These calculated values have been blurred a little, so none is exact

compound & symmetry & system & functional & remark & result \\
\hline
h-boron nitride & - & complex of an O substitutional on N and H at an interstitial site (O$_{N}$–H$_{i}$) & approximate HSE06 hybrid DFT & - & complex binding energy (O$_{N}^{+1}$ + H$_{i}^{0}$ -> (O$_{N}$-H$_{i}$)$^{+1}$, isolated defects minus complex) 0.19 eV \\
hexagonal gallium(III) nitride & - & complex of a B substitutional on Ga and a Cd substitutional on Ga (B$_{Ga}$–Cd$_{Ga}$) & approximate HSE06 hybrid DFT & - & complex binding energy (B$_{Ga}^{+1}$ + Cd$_{Ga}^{0}$ -> (B$_{Ga}$-Cd$_{Ga}$)$^{+1}$, isolated defects minus complex) 0.32 eV \\
monoclinic hafnium dioxide & P2$_1$/c, no. 14 & vacancy-mediated Al diffusion on the Hf sublattice, 5- charge state & approximate r2SCAN meta-GGA & The guest and the vacancy have formal charges of one sign, so they may repel, and be kept together only by the definition & E$_m$ along [0 0 1] 2.38 eV \\
bixbyite scandium(III) oxide & Ia$\bar{3}$, no. 206 & C$_{i}$ diffusion, 4+ charge state & approximate r2SCAN meta-GGA & - & E$_{mig}$ for 3D diffusion 1.74 eV \\
diamond cubic elemental silicon & - & complex of In on a lattice site and the Si self-interstitial (In$_{Si}$–Si$_{i}$) & approximate HSE06 hybrid DFT & - & complex binding energy (In$_{Si}^{-1}$ + Si$_{i}^{+1}$ -> (In$_{Si}$-Si$_{i}$)$^{0}$, isolated defects minus complex) 0.93 eV \\
cubic gallium(III) arsenide & - & complex of a Cu substitutional on Ga and a Si substitutional on Ga (Cu$_{Ga}$–Si$_{Ga}$) & approximate HSE06 hybrid DFT & - & complex binding energy (Cu$_{Ga}^{-2}$ + Si$_{Ga}^{+1}$ -> (Cu$_{Ga}$-Si$_{Ga}$)$^{-1}$, isolated defects minus complex) 0.54 eV \\
α-quartz silicon dioxide & - & complex of a B substitutional on Si and H at an interstitial site (B$_{Si}$–H$_{i}$) & approximate HSE06 hybrid DFT & B_Si–H_i(-2) is lower with its parts further apart; the host may rearrange around B_Si–H_i(-2) & complex binding energy (B$_{Si}^{-1}$ + H$_{i}^{-1}$ -> (B$_{Si}$-H$_{i}$)$^{-2}$, isolated defects minus complex) -0.93 eV \\
corundum (aluminium oxide) & - & complex of a Cl substitutional on O and a F substitutional on O (Cl$_{O}$–F$_{O}$) & approximate HSE06 hybrid DFT & - & complex binding energy (Cl$_{O}^{+1}$ + F$_{O}^{-1}$ -> (Cl$_{O}$-F$_{O}$)$^{0}$, isolated defects minus complex) 1.05 eV \\
wurtzite AlN & P63mc & Ga on Al's site next to Li on Al's site & approximate HSE06 hybrid DFT & - & complex binding energy (Ga$_{Al}^{0}$ + Li$_{Al}^{0}$ -> (Ga$_{Al}$-Li$_{Al}$)$^{0}$, isolated defects minus complex) -0.07 eV \\
ordered Hf$_{0.5}$Zr$_{0.5}$O$_2$ & Pc, no. 7 & oxygen–zirconium divacancy (V$_{O}$–V$_{Zr}$), ordered alloy structure & approximate HSE06 hybrid DFT & the host may rearrange around v_O–v_Zr(0) & (-2/0) CTL above the VBM 1.7 eV \\
bixbyite yttrium(III) oxide & Ia$\bar{3}$, no. 206 & vacancy-mediated B diffusion on the Y sublattice, 3- charge state & approximate r2SCAN meta-GGA & - & E$_{mig}$ for 3D diffusion 2.28 eV \\
2H-tungsten disulphide & - & tungsten divacancy (V$_{W}$–V$_{W}$) & approximate HSE06 hybrid DFT & the host may rearrange around v_W–v_W(-1) & complex binding energy (V$_{W}^{-1}$ + V$_{W}^{0}$ -> (V$_{W}$-V$_{W}$)$^{-1}$, isolated defects minus complex) 1.91 eV \\
In2O3 & Ia-3 & Ni migration by the interstitial mechanism, bixbyite, charge +2, unpaired electrons: 2 & approximate r2SCAN meta-GGA & - & E$_{mig}$ for 3D diffusion 0.84 eV \\
zincblende indium(III) phosphide & - & complex of a P antisite on the In site and a P antisite on the In site (P$_{In}$–P$_{In}$) & approximate HSE06 hybrid DFT & - & complex binding energy (P$_{In}^{0}$ + P$_{In}^{0}$ + 2 e⁻ -> (P$_{In}$-P$_{In}$)$^{-2}$, isolated defects minus complex) 0.71 eV \\
HfSiO4 & I41/amd & Al on Si's site next to N on O's site & approximate HSE06 hybrid DFT & - & complex binding energy (Al$_{Si}^{-1}$ + N$_{O}^{0}$ -> (Al$_{Si}$-N$_{O}$)$^{-1}$, isolated defects minus complex) -0.32 eV \\
rutile stannic oxide & - & complex of an O monovacancy and H at an interstitial site (V$_{O}$–H$_{i}$) & approximate HSE06 hybrid DFT & the atom fills the vacancy & complex binding energy (neutral defects, isolated defects minus complex) 0.55 eV \\
zincblende Si$_{0.5}$Ge$_{0.5}$ & - & complex of a B substitutional on Si and a Si monovacancy (B$_{Si}$–V$_{Si}$), ordered alloy structure & approximate HSE06 hybrid DFT & B_Si–v_Si can rearrange into a lower defect; B_Si(-1) can rearrange into a lower defect & complex binding energy (B$_{Si}^{-1}$ + V$_{Si}^{-1}$ -> (B$_{Si}$-V$_{Si}$)$^{-2}$, isolated defects minus complex) -0.48 eV \\
hexagonal lanthanum(III) oxide & - & complex of a Ge substitutional on La and a N substitutional on O (Ge$_{La}$–N$_{O}$) & approximate HSE06 hybrid DFT & the host may rearrange around Ge_La–N_O(-2) & (-2/0) CTL above the VBM 3.43 eV \\
β-Si3N4 & P63/m & C on Si's site next to P on Si's site & approximate HSE06 hybrid DFT & - & complex binding energy (neutral defects, isolated defects minus complex) 2.07 eV \\
indium gallium zinc oxide & P2/m, no. 10 & complex of a Li substitutional on Zn and a Zn antisite on the Ga site (Li$_{Zn}$–Zn$_{Ga}$), ordered alloy structure & approximate HSE06 hybrid DFT & - & complex binding energy (Li$_{Zn}^{-1}$ + Zn$_{Ga}^{0}$ -> (Li$_{Zn}$-Zn$_{Ga}$)$^{-1}$, isolated defects minus complex) 0.25 eV \\
C & Fd-3m & B on C's site next to O on C's site & approximate HSE06 hybrid DFT & - & complex binding energy (Fermi level at the conduction band minimum, isolated defects minus complex) 0.52 eV \\
2H-MoS2 & P63/mmc & F on S's site next to F on S's site & approximate HSE06 hybrid DFT & - & (0/+1) CTL above the VBM 0.82 eV \\
tetragonal strontium titanium oxide & - & complex of a Na substitutional on Sr and an O monovacancy (Na$_{Sr}$–V$_{O}$) & approximate HSE06 hybrid DFT & sensitive to the host's soft mode; the perfect host can distort, which the reference lacks & complex binding energy (Na$_{Sr}^{-1}$ + V$_{O}^{+2}$ -> (Na$_{Sr}$-V$_{O}$)$^{+1}$, isolated defects minus complex) -0.21 eV \\
monoclinic gallia & - & complex of a Sn substitutional on Ga and H at an interstitial site (Sn$_{Ga}$–H$_{i}$) & approximate HSE06 hybrid DFT & - & complex binding energy (Sn$_{Ga}^{+1}$ + H$_{i}^{+1}$ + 2 e⁻ -> (Sn$_{Ga}$-H$_{i}$)$^{0}$, isolated defects minus complex) -0.32 eV \\
LaAlO3 & R-3c & N migration by the interstitial mechanism, rhombohedral, charge -1 & approximate r2SCAN meta-GGA & - & E$_{mig}$ for 3D diffusion 1.42 eV \\
dicopper oxide & Pn$\bar{3}$m, no. 224 & complex of a Zn substitutional on Cu and H at an interstitial site (Zn$_{Cu}$–H$_{i}$) & approximate HSE06 hybrid DFT & the host may rearrange around H_i(-1) & complex binding energy (Fermi level at the conduction band minimum, isolated defects minus complex) 0.57 eV \\
diamond-cubic germanium & Fd$\bar{3}$m, no. 227 & complex of a single vacancy and F at an interstitial site (V$_{Ge}$–F$_{i}$) & approximate HSE06 hybrid DFT & - & complex binding energy (V$_{Ge}^{0}$ + F$_{i}^{-1}$ -> (V$_{Ge}$-F$_{i}$)$^{-1}$, isolated defects minus complex) 1.8 eV \\
ZnO & P63mc & Ge migration by the interstitial mechanism, wurtzite, charge +2 & approximate r2SCAN meta-GGA & In r2SCAN a form with the displaced host atom further from the guest, or the host further rearranged, lies up to 0.3 eV below the lowest compact form & migration barrier within the (0 0 1) plane 0.45 eV \\
4H-carborundum & - & complex of a P substitutional on C and a P substitutional on Si (P$_{C}$–P$_{Si}$) & approximate HSE06 hybrid DFT & - & complex binding energy (Fermi level at the conduction band minimum, isolated defects minus complex) 0.76 eV \\